EuSb₂Te₄ (C2/m, no. 12) | ML-r2SCAN+rVV10 | bulk over shear modulus: 2.34